Properties predicted by machine learning.

β-Al0.5Ga1.5O3/β-Al1.25Ga0.75O3 heterostructure on a (−201) β-Ga2O3 substrate by an ML model of a dielectric-dependent hybrid + spin-orbit coupling (remark: this method failed a lab check) → conduction-band edge of the second layer above that of the first layer 0.7 eV